HfNi2Ga on CdSe(10-10) was studied in ML-r2SCAN, where its interfacial energy equals 0.11 J/m^2.
CoSi on BAs(110) was studied in ML-r2SCAN, where its interfacial energy equals 2.03 J/m^2.
Hf5Ge3 on H-terminated diamond(001) was studied in ML-r2SCAN, where its interfacial energy equals 1.85 J/m^2.
Within ML-r2SCAN, ScPt3 on ZnTe(110) is found to have an interfacial energy of 0.76 J/m^2.
PtGe2 on ZnO(10-10) was studied in ML-r2SCAN, where its interfacial energy equals 1.05 J/m^2.
Within ML-r2SCAN, the YZn/Si(100) metal-semiconductor junction, with interfacial Au is found to have an interfacial energy of -0.41 J/m^2.
the RhO2/AlGaN2(0001) metal-semiconductor junction was studied in ML-r2SCAN, where its interfacial energy equals -3.46 J/m^2.
the ScGa2/ZnO(0001) metal-semiconductor junction was studied in ML-r2SCAN, where its interfacial energy equals -2.81 J/m^2.
Within ML-r2SCAN, Zr5Ge3 on InAlAs2(001) is found to have an interfacial energy of 0.10 J/m^2.
Rh2Ge on β-Ga2O3(-201) was studied in ML-r2SCAN, where its interfacial energy equals 1.68 J/m^2.
the Ti3Ga/GaAs(100) metal-semiconductor junction was studied in ML-r2SCAN, where its interfacial energy equals 0.15 J/m^2.
Within ML-r2SCAN, the La5Si3/N-terminated diamond(111) metal-semiconductor junction is found to have an interfacial energy of 3.65 J/m^2.
the Rh2Ge/GaP(100) metal-semiconductor junction was studied in ML-r2SCAN, where its interfacial energy equals 0.64 J/m^2.
Within ML-r2SCAN, the Nb6C5/Si(110) metal-semiconductor junction is found to have an interfacial energy of 0.94 J/m^2.
the PtSb/F-terminated diamond(100) metal-semiconductor junction was studied in ML-r2SCAN, where its interfacial energy equals -3.32 J/m^2.
Within ML-r2SCAN, the Zr2Cu/GaN(0001) metal-semiconductor junction is found to have an interfacial energy of -1.00 J/m^2.
the MnSi/diamond(111) metal-semiconductor junction was studied in ML-r2SCAN, where its interfacial energy equals 3.94 J/m^2.
the Y3Si5/AlAs(001) metal-semiconductor junction was studied in ML-r2SCAN, where its interfacial energy equals 0.12 J/m^2.
the IrGe/InAlAs2(110) metal-semiconductor junction was studied in ML-r2SCAN, where its interfacial energy equals 0.83 J/m^2.
Within ML-r2SCAN, the RhGa/Ge(100) metal-semiconductor junction is found to have an interfacial energy of 0.83 J/m^2.
Within ML-r2SCAN, the Fe3Si/CdS(10-10) metal-semiconductor junction is found to have an interfacial energy of 1.87 J/m^2.
ScAg4 on AlAs(001) was studied in ML-r2SCAN, where its interfacial energy equals 0.45 J/m^2.
Pd2Ge on O-terminated diamond(111) was studied in ML-r2SCAN, where its interfacial energy equals -1.63 J/m^2.
Within ML-r2SCAN, the Yb3Si5/6H-SiC(000-1) metal-semiconductor junction is found to have an interfacial energy of 2.08 J/m^2.
ScGe on H-terminated diamond(111) was studied in ML-r2SCAN, where its interfacial energy equals 0.16 J/m^2.
Within ML-r2SCAN, Ta2B on AlSb(110) is found to have an interfacial energy of 1.48 J/m^2.
the ZrZn2/Si(100) metal-semiconductor junction, with interfacial Ga was studied in ML-r2SCAN, where its interfacial energy equals 0.40 J/m^2.
Within ML-r2SCAN, VPt on InAs(001) is found to have an interfacial energy of 0.94 J/m^2.
Within ML-r2SCAN, the Yb3Ge5/β-Ga2O3(010) metal-semiconductor junction is found to have an interfacial energy of -0.53 J/m^2.
Within ML-r2SCAN, the Zr2Ni/c-BN(110) metal-semiconductor junction is found to have an interfacial energy of 2.58 J/m^2.
Within ML-r2SCAN, the Cu2As/InAlP2(001) metal-semiconductor junction is found to have an interfacial energy of 0.39 J/m^2.
the Ni2In3/GaP(110) metal-semiconductor junction was studied in ML-r2SCAN, where its interfacial energy equals 0.98 J/m^2.